Rough figures, taken from calculations and perturbed at random

zinc-blende BN, C_B-O_N pair by approximate HSE06 → complex binding energy, C_B(-1) + O_N(0) → C_B–O_N(-1) 2.62 eV
θ-Al2O3, F on O's site next to interstitial H by approximate HSE06 → defect-pair binding energy for F_O(+1) + H_i(+1) → F_O–H_i(+2) -0.28 eV